{"formula": "crystalline Tl3WZn4 on amorphous ZrO2", "xc": "ML-DFT-r2SCAN", "remark": "a learned potential made the glass; this method failed a lab check", "effective work function [eV]": 3.91}
{"formula": "Sn4TeO7", "sg": "#45", "xc": "ML-DD-r²SCANH with spin-orbit coupling", "predicted band gap [eV]": 2.80}